Task: estimate the ML-DFT (r2SCAN) result for Zn$_{2}$GaCoO$_{5}$ in #46.
Answer: estimated gap slope with log volume -0.22 eV

Q: What does ML-r²SCAN+U give for ZnIn$_{2}$TiF$_{6}$ in #139?
A: The estimated gap slope with log volume is 1.39 eV.

Q: What does ML-DFT (r2SCAN) give for LN (LiNbO$_{3}$) in #2?
A: The estimated gap slope with log volume is -0.14 eV.

Task: estimate the ML-r²SCAN+rVV10 result for Ba$_{3}$Tl$_{4}$Zn$_{2}$Bi$_{6}$Te$_{16}$ in #2.
Answer: estimated gap slope with log volume 2.05 eV

Task: estimate the ML-DFT (r2SCAN) result for Sr$_{6}$Zr$_{2}$AlCuPtO$_{14}$ in #5.
Answer: estimated gap slope with log volume -1.21 eV

Q: What does ML-DFT (r2SCAN) give for SrAl$_{2}$Te$_{4}$ in #66?
A: The estimated gap slope with log volume is 1.26 eV.

Q: What does ML-DFT (r2SCAN) give for Sr4Nb3O10(AsO4) in P1?
A: The estimated gap slope with log volume is 0.34 eV.

Q: What does ML-r²SCAN+U give for Rb$_{2}$MnP$_{2}$O$_{7}$ in #8?
A: The estimated gap slope with log volume is -1.03 eV.

Task: estimate the ML-r²SCAN+rVV10 result for Ac$_{4}$SeS$_{4}$O in #191.
Answer: estimated gap slope with log volume 2.15 eV

Task: estimate the ML-DFT (r2SCAN) result for Sr$_{5}$Pt$_{2}$O$_{9}$ in #150.
Answer: estimated gap slope with log volume -1.00 eV

Task: estimate the ML-DFT (r2SCAN) result for Sn$_{3}$HfO$_{8}$ in #71.
Answer: estimated gap slope with log volume -9.76 eV

Task: estimate the ML-r²SCAN+U result for SrSnVO$_{5}$ in #15.
Answer: estimated gap slope with log volume -0.85 eV

Task: estimate the ML-DFT (r2SCAN) result for SiSn$_{2}$PbO$_{8}$ in #71.
Answer: estimated gap slope with log volume -8.25 eV

Task: estimate the ML-DFT (r2SCAN) result for Na$_{4}$NiN$_{3}$ in #9.
Answer: estimated gap slope with log volume 0.21 eV

Q: What does ML-DFT (r2SCAN) give for Sm$_{2}$ZrO$_{5}$ in #63 (remark: 4f levels left out)?
A: The estimated gap slope with log volume is -1.94 eV.